Surrogate-model predictions

We ran surrogate hybrid DFT (HSE06) on the B-Re pair (BHf–ReHf) in monoclinic hafnium oxide and found that its binding energy for B_Hf (q = -1) + Re_Hf (q = +3) → (B_Hf–Re_Hf) (q = +2) (energy cost of separating the pair) is 1.42 eV.